# Machine-learning estimates for materials that may not exist

[ML-r2SCAN meta-GGA] cubic La2TaPt [No. 225]: characteristic Debye temperature Θ = 177 K
[ML-r2SCAN meta-GGA] LuEr3S6 [P21/m]: characteristic Debye temperature Θ = 291 K
[ML-r2SCAN meta-GGA] monoclinic Sc2Au3P4 [No. 8]: characteristic Debye temperature Θ = 255 K
[ML-r2SCAN meta-GGA] Cr3GeSe2 [R-3m]: characteristic Debye temperature Θ = 302 K
[ML-r2SCAN+U] rhombohedral CuMnCr2O6 [No. 146]: characteristic Debye temperature Θ = 610 K
[ML-r2SCAN meta-GGA] orthorhombic CaAlCu3Ni2Ge5 [No. 38]: characteristic Debye temperature Θ = 350 K
[ML-r2SCAN meta-GGA] triclinic NaC4N3 [No. 2]: characteristic Debye temperature Θ = 280 K
[ML-r2SCAN meta-GGA] orthorhombic Ga5NbMn6 [No. 65]: characteristic Debye temperature Θ = 353 K
[ML-r2SCAN meta-GGA] ZnGa2SeS6 [C2/c]: characteristic Debye temperature Θ = 291 K
[ML-r2SCAN+rVV10] monoclinic Si9H18ClS [No. 4]: characteristic Debye temperature Θ = 285 K
[ML-r2SCAN meta-GGA] monoclinic ScPdCu6 [No. 12]: characteristic Debye temperature Θ = 322 K
[ML-r2SCAN meta-GGA] rhombohedral Ti3Ni4Al [No. 166]: characteristic Debye temperature Θ = 413 K